film of crystalline HfFeN2 on amorphous Al2O3, with 4.5 O/nm² at the interface by ML-r2SCAN (remark: a learned potential made the glass; this method failed a lab check) => effective workfunction Φ_eff 4.85 eV
largely disordered HfY on amorphous Al2O3 with 7 O/nm² between them by ML-r2SCAN (remark: a learned potential made the glass; this method failed a lab check) => effective workfunction Φ_eff 3.09 eV
film of GaY on amorphous Al2O3 by ML-r2SCAN (remark: a learned potential made the glass; this method failed a lab check) => effective workfunction Φ_eff 3.41 eV
film of Re3Ir on amorphous Al2O3 by ML-r2SCAN (remark: a learned potential made the glass; this method failed a lab check) => effective workfunction Φ_eff 4.50 eV
film of Ru3Ir on amorphous HfSiO4 by ML-r2SCAN (remark: a learned potential made the glass; this method failed a lab check) => effective workfunction Φ_eff 4.69 eV
crystalline TaWN2 on amorphous SiO2 by ML-r2SCAN (remark: a learned potential made the glass; this method failed a lab check) => effective workfunction Φ_eff 4.77 eV
film of Zr3Ga on amorphous ZrO2 by ML-r2SCAN (remark: a learned potential made the glass; this method failed a lab check) => effective workfunction Φ_eff 3.70 eV
film of crystalline NbVC2 on amorphous ZrO2 by ML-r2SCAN (remark: a learned potential made the glass; this method failed a lab check) => effective workfunction Φ_eff 4.17 eV
TaMn on amorphous ZrO2 by ML-r2SCAN (remark: a learned potential made the glass; this method failed a lab check) => effective workfunction Φ_eff 3.98 eV
HfV on amorphous Al2O3 with 2 O/nm² between them by ML-r2SCAN (remark: a learned potential made the glass; this method failed a lab check) => effective workfunction Φ_eff 3.58 eV
film of V3Sn on amorphous SiO2 by ML-r2SCAN (remark: a learned potential made the glass; this method failed a lab check) => effective workfunction Φ_eff 4.28 eV
film of SnV on amorphous Al2O3 by ML-r2SCAN (remark: a learned potential made the glass; this method failed a lab check) => effective workfunction Φ_eff 4.38 eV